Surrogate-model predictions for materials that may not exist (not calculations)

According to ML-r2SCAN+rVV10, Zr(0001) on ZrSiO4(100) (zircon structure) (remark: this method failed a lab check) has a work of separation of 1.80 J/m². According to ML-r2SCAN on a learned potential's paths, interstitial Se (Se_i) diffusion in hexagonal titanium(II) selenide (P-6m2, #187) (path: the easiest) has a migration barrier of 1.28 eV. At the ML-r2SCAN+rVV10 level, the (100) surface of triclinic ordered NaSbSe0.5S1.5 (P-1, #2) shows an ionization energy of 5.19 eV. According to ML-r²SCAN, amorphous Nb38Ba33Si29 oxide (remark: a learned potential made the glass) has a static dielectric constant of 12.8. At the ML-r²SCAN level, the (101) surface of orthorhombic Ca3RhSb2 (Pnma, #62) shows a work function of 2.84 eV. At the ML-r2SCAN+rVV10 with HSE06 band edges level, the lanthanum scandate (100)/indium(101) interface shows an electron barrier of 2.09 eV. At the ML-r2SCAN+rVV10 level, a-Si-Ba-O-N (cation ratio Si:Ba = 81:19, N/(N+O) = 0.4) (remark: a learned potential made the glass) shows a density of 3.35 g/cm³. At the ML-r2SCAN+rVV10 with HSE06 band edges level, C on the Sb site in monoclinic KSb (P21/c, #14) (growth conditions most conducive to defect formation) (remark: further charges may be stable) shows a formation energy with Fermi level in mid gap of 3.76 eV. According to ML-HSE06, tetragonal Ac2CuO4 (I4/mmm, #139) has an estimated band gap of 2.48 eV. At the ML-HSE06 + SOC level, the junction between Al0.375Ga0.625As0.8125P0.1875 and In0.5Al0.25Ga0.25P, coherently strained to (001)-oriented GaAs (remark: this method failed a lab check) shows an electron barrier from the first layer into the second of -0.05 eV. At the ML-r²SCAN level, gold dissolved at low concentration in hexagonal hafnium metal (P63/mmc, #194) shows a heat of solution from its element of -0.46 eV. At the ML-r²SCAN level, the (101) surface of tetragonal MgTiPt2Bi2 (I-42d, #122) shows a work function of 4.09 eV. At the ML model of a dielectric-dependent hybrid + SOC level, β-AlGaO3/β-Al1.5In0.5O3 on β-Al1.25Ga0.75O3(010) (remark: this method failed a lab check) shows a hole barrier from the first layer into the second of 0.20 eV. At the ML-r2SCAN+rVV10 with HSE06 band edges level, xenon tetrafluoride (10-2) [P21/c] on a potassium bromide (110) [Fm-3m] substrate shows a valence offset (film less substrate) of -1.97 eV. According to ML-r2SCAN with HSE06 band edges, F on S's site in Ag2BeGeS4 (I-4) (remark: further charges may be stable) has a transition level above valence band (+1/0) of 1.13 eV. At the ML-r2SCAN with HSE06 band edges level, the silicon(001)–YZn interface, with interfacial Pd (remark: this method failed a lab check) shows an electron barrier of 0.25 eV. According to ML-DD-RSH-CAM, K2(CO3)(C3) (Pmc21) has an estimated band gap of 6.39 eV. At the ML-r2SCAN+rVV10 with HSE06 band edges level, beryllium(10-11) [P63/mmc] on top of calcium oxide (100) [Fm-3m] (remark: this method failed a lab check) shows an electron barrier of 2.16 eV. At the ML-r2SCAN+rVV10 with HSE06 band edges level, P63mc MgTe(10-10) on P-6m2 GaSe(0001) shows a valence offset (film less substrate) of -0.38 eV. According to an ML model of a dielectric-dependent hybrid + SOC, β-Ga2O3/β-Al0.25In0.5Ga1.25O3 on β-Al0.75Ga1.25O3(010) (remark: this method failed a lab check) has a hole barrier from the first layer into the second of -0.21 eV. At the ML-r2SCAN+rVV10 level, the (010) surface of monoclinic GaSn2FeTe4 (Cm, #8) shows a surface energy of 0.40 J/m2. At the ML-r²SCAN level, orthorhombic HgSnSe (Cmme, #67) shows an estimated band gap of 0.00 eV. At the ML-r2SCAN+rVV10 with HSE06 band edges level, Ir(111) on V2O5(001) (shcherbinaite structure) shows an electron barrier of 0.47 eV. According to ML-r²SCAN, the (101) surface of tetragonal Mn6Co3Si (P4/m, #83) has a work function of 3.89 eV.